{"formula": "SiNb4Mo4", "sg": "I4/mmm", "xc": "ML-DFT (r2SCAN)", "shear-wave speed cs [km/s]": 3.14}